Calculated results with some random noise added

monoclinic ZrO2, Si(Zr)–Sc(Zr) by approximate HSE06 → trap level E_t − E_v (0/1-) 0.6 eV
zinc-blende ZnS (space group F-43m), zinc-vacancy-assisted migration of zinc-site silicon, charge state 0 by approximate r2SCAN → energy barrier for three-dimensional migration 2.67 eV
zinc-blende GaAs, Se(As)–As(Ga) by approximate HSE06 → binding energy for Fermi energy at the conduction band edge (> 0 is attractive) 1.07 eV
wurtzite BeO (space group P6_3mc), H(i)–F(O) by approximate HSE06 → binding energy for neutral pair from neutral constituents (> 0 is attractive) 5.05 eV
monoclinic HfO2 (space group P21/c), S on O's site next to interstitial Cu by approximate HSE06 (remark: a level of S_O–Cu_i may be missing) → trap level E_t − E_v (1+/1-) 4.68 eV
4H-SiC, complex formed by vanadium on the silicon site and phosphorus on the silicon site by approximate HSE06 → binding energy for P(Si) (q = +1) + vanadium(Si) (q = -1) -> (P(Si)–vanadium(Si)) (q = 0) (> 0 is attractive) 0.52 eV
diamond cubic Si, F(i)–Ge(Si) by approximate HSE06 → binding energy for neutral pair from neutral constituents (> 0 is attractive) 0.32 eV
zinc-blende SiGe, v(Si)–P(Si), modeled as an ordered alloy by approximate HSE06 (remark: P_Si–v_Si(+1) can rearrange into a lower defect; P_Si–v_Si can rearrange into a lower defect; at or just beyond a band edge in HSE06) → trap level E_t − E_v (2+/1+) 0.31 eV